Estimated by a model fitted to DFT

When the carbon–selenium complex (C_{Al}–Se_{O}) in corundum (Al₂O₃) is calculated with ML-HSE06 (remark: shallow levels aren't counted), the charge-state transition level (-/0) referenced to the VBM is 5.07 eV.
We ran surrogate HSE06 on the niobium–copper complex (Nb_{Hf}–Cuᵢ) in m-HfO₂ (remark: shallow levels aren't counted) and found that its charge-state transition level (2-/0) referenced to the VBM is 5.13 eV.